Machine-learning estimates, not calculations

At the estimated r2SCAN+rVV10 level, the CoSi(110) [P213]/NdAlO3(10-14) [R-3c] interface (remark: this method failed a lab check: work of separation) shows a work per unit area to separate the interface into two free surfaces of 1.28 J/m².
At the estimated r2SCAN+rVV10 level, Pnnm NiSb2(010) on Pmc21 AlInN2(100) [wurtzite (11-20)] (remark: this method failed a lab check: work of separation) shows a work per unit area to separate the interface into two free surfaces of 1.14 J/m².
At the estimated r2SCAN+rVV10 level, the Nd2O3(0001) [P-3m1]/SrIn2O4(001) [Pnma] interface shows a work per unit area to separate the interface into two free surfaces of 1.51 J/m².
At the estimated r2SCAN+rVV10 level, Ccce AuSn4(001) on Pnnm PtGe2(010) shows a work per unit area to separate the interface into two free surfaces of 1.52 J/m².
According to estimated r2SCAN+rVV10, Ce(111) deposited on Ti-ended Mn5Si3-type Ti5Si3(0001) (remark: this method has passed no lab check, and failed one on pairs that react) has a reversible work per unit area to separate the interface into two free surfaces of 2.65 J/m².
According to estimated r2SCAN+rVV10, the RuO2(101) [P42/mnm]/Cu3Au(111) [Pm-3m] interface has a work per unit area to separate the interface into two free surfaces of 1.83 J/m².
At the estimated r2SCAN+rVV10 level, Fm-3m Rh(110) on Fd-3m LaRh2(100) shows a work per unit area to separate the interface into two free surfaces of 4.02 J/m².
According to estimated r2SCAN+rVV10, the Ni(111) [Fm-3m]/TaON(100) [P21/c] interface (remark: this method failed a lab check: work of separation) has a work per unit area to separate the interface into two free surfaces of 1.46 J/m².
At the estimated r2SCAN+rVV10 level, P4/mmm FePt(001) on Fd-3m LaPt2(111) shows a work per unit area to separate the interface into two free surfaces of 3.47 J/m².
According to estimated r2SCAN+rVV10, Pm-3m HoRh(110) on Pbcn Rh2S3(001) (remark: this method failed a lab check: work of separation) has a work per unit area to separate the interface into two free surfaces of 2.99 J/m².
According to estimated r2SCAN+rVV10, the Ta2B(001) [I4/mcm]/Nb(111) [Im-3m] interface has a work per unit area to separate the interface into two free surfaces of 4.68 J/m².
At the estimated r2SCAN+rVV10 level, the RbTbSe2(10-14) [R-3m]/Ag2GeO3(011) [P212121] interface shows a work per unit area to separate the interface into two free surfaces of 1.2 J/m².